| formula | theory | remark | electron barrier from the first layer into the second [eV] |
|---|---|---|---|
| junction between GaAsSb (Sb fraction 0.0625) and GaAsSb (Sb fraction 0.8125), coherently strained to (001)-oriented GaAs | ML-HSE06 + spin-orbit coupling | this method failed a lab check | 0.24 |
| In0.25Ga0.75As0.3125Sb0.6875/InAs on InAs0.8125P0.1875(001) | ML-HSE06 + spin-orbit coupling | this method failed a lab check | -0.54 |
| AlAs0.5625Sb0.4375/In0.8125Ga0.1875As0.1875P0.8125 on InP(001) | ML-HSE06 + spin-orbit coupling | this method failed a lab check | -0.61 |
| junction between InGaAs (In fraction 0.125) and In0.25Al0.75P0.5Sb0.5, coherently strained to (001)-oriented InP | ML-HSE06 + spin-orbit coupling | this method failed a lab check | 0.68 |
| junction between GaAsSb (Sb fraction 0.9375) and In0.25Al0.75As0.5625Sb0.4375, coherently strained to (001)-oriented GaAs | ML-HSE06 + spin-orbit coupling | this method failed a lab check | -0.12 |
| In0.4375Ga0.5625As0.4375Sb0.5625/In0.5Al0.5As0.875P0.125 on InAs(001) | ML-HSE06 + spin-orbit coupling | this method failed a lab check | 0.24 |
| junction between HgZnTe (Hg fraction 0.125) and InAlAs (In fraction 0.75), coherently strained to (001)-oriented GaSb | ML-HSE06 + spin-orbit coupling | this method failed a lab check | -1.01 |
| GaAs0.3125Sb0.6875/In0.5Ga0.5As on In0.625Ga0.375Sb(001) | ML-HSE06 + spin-orbit coupling | this method failed a lab check | -0.38 |
| InAs0.4375P0.5625/In0.1875Al0.8125As0.3125Sb0.6875 on AlP0.5625Sb0.4375(001) | ML-HSE06 + spin-orbit coupling | this method failed a lab check | 0.62 |
| junction between InAsP (P fraction 0.25) and InGaAs (In fraction 0.4375), coherently strained to (110)-oriented InP | ML-HSE06 + spin-orbit coupling | this method failed a lab check | -0.03 |
| junction between MgSSe (Se fraction 0.625) and GaAs, coherently strained to (001)-oriented CdTe | ML-HSE06 + spin-orbit coupling | this method failed a lab check | -1.18 |
| junction between GaAsP (P fraction 0.125) and AlPSb (Sb fraction 0.125), coherently strained to (001)-oriented GaAs | ML-HSE06 + spin-orbit coupling | this method failed a lab check | -0.33 |
| junction between In0.5Al0.0625Ga0.4375P and AlGaAs (Al fraction 0.125), coherently strained to (110)-oriented InP | ML-HSE06 + spin-orbit coupling | this method failed a lab check | -0.23 |
| junction between ZnCdSe (Zn fraction 0.3125) and Al0.8125Ga0.1875As0.25Sb0.75, coherently strained to (001)-oriented Zn0.375Cd0.625Se | ML-HSE06 + spin-orbit coupling | this method failed a lab check | 0.98 |
| junction between Si and InAlAs (In fraction 0.0625), coherently strained to (001)-oriented Ge | ML-HSE06 + spin-orbit coupling | this method failed a lab check | 0.72 |
| In0.9375Al0.0625As0.6875Sb0.3125/In0.875Al0.125As on GaSb(001) | ML-HSE06 + spin-orbit coupling | this method failed a lab check | -0.02 |
| junction between In0.25Ga0.75As0.1875Sb0.8125 and AlAsP (P fraction 0.125), coherently strained to (001)-oriented In0.5Al0.5As | ML-HSE06 + spin-orbit coupling | this method failed a lab check | -0.07 |
| junction between InGaAs (In fraction 0.125) and AlAsSb (Sb fraction 0.125), coherently strained to (110)-oriented GaAs | ML-HSE06 + spin-orbit coupling | this method failed a lab check | 0.11 |
| junction between GaAsP (P fraction 0.5) and AlAsSb (Sb fraction 0.0625), coherently strained to (110)-oriented Ge | ML-HSE06 + spin-orbit coupling | this method failed a lab check | -0.13 |
| junction between In0.3125Ga0.6875As0.8125Sb0.1875 and Cd0.625Mg0.375Se0.9375Te0.0625, coherently strained to (001)-oriented Zn0.25Cd0.75Se | ML-HSE06 + spin-orbit coupling | this method failed a lab check | 0.34 |
| junction between GaAsP (P fraction 0.375) and AlGaP (Al fraction 0.5), coherently strained to (001)-oriented AlAs | ML-HSE06 + spin-orbit coupling | this method failed a lab check | -0.29 |
| junction between In0.0625Al0.4375Ga0.5N and AlGaN (Al fraction 0.125), coherently strained to (0001)-oriented AlN | ML-HSE06 + spin-orbit coupling | this method failed a lab check | -0.13 |
| Hg0.3125Cd0.3125Mg0.375Se/In0.125Al0.75Ga0.125As0.5625Sb0.4375 on GaSb(110) | ML-HSE06 + spin-orbit coupling | this method failed a lab check | 0.87 |
| junction between Hg0.4375Cd0.5625S0.0625Se0.9375 and AlAsSb (Sb fraction 0.5), coherently strained to (001)-oriented In0.75Ga0.25As | ML-HSE06 + spin-orbit coupling | this method failed a lab check | 1.39 |